Estimates, from a fitted model

For each compound: ML-estimated lattice thermal conductivity [W/(m K)]; ML-estimated modulus of compression [GPa]; ML-estimated volume per atom [Å³]
Sr0.9306Ba0.0094Fe4Sb12.08: 1.77, 89, 23
SiTaSe3: 5.4, 47.1, 22
Y8Bi2Te15: 1.15, 44.8, 32
Eu4Ag7As5: 0.93, 58, 22
Al3Ru: 4.46, 130, 15.4
Er2CrTe: 4.41, 62, 24
AsSeS: 1.82, 14.6, 25
Hf0.2Ce0.8Zn2: 2.94, 68, 21
Tl0.01Bi1.6S3Cl0.4: 0.92, 35.4, 25
TaCoBi: 3.87, 133, 18.4
Pd3C: 2.48, 177, 12.7
LuNi0.57Co0.43Sb: 3.48, 103, 20
Sr0.188Cu0.752Fe4Sb12.08: 1.79, 87, 22
CoSi0.88Ge0.12: 6.6, 201, 11.3
K0.25Tl0.75InTe2: 0.347, 19.7, 33
Sr0.0405Nb0.7695CoSb (F-43m, no. 216): 3.58, 141, 17.8
GaTe3Ge (R-3, no. 148): 1.34, 35.2, 30
LuNi0.86Co0.14Sb: 3.73, 105, 20
FeV2Te (Im-3): 12.5, 135, 14.8
TiSiSe3: 3.96, 39.5, 22
Ba5In2Sb6: 0.72, 33.2, 37
Sr3Mg7CuBi6As: 1.60, 40.4, 29
CoSn2Te (Im-3, no. 204): 2.33, 80, 23
NiAl2S4: 9.0, 52, 18.4